Learned estimates of DFT results for known or invented materials (not calculations):

crystal; symmetry; theory; estimated Eg [eV]
BaSi3Sb2; C2/m; ML-HSE06; 0.00
cubic TaCaZnSn; F-43m; ML-HSE06; 0.00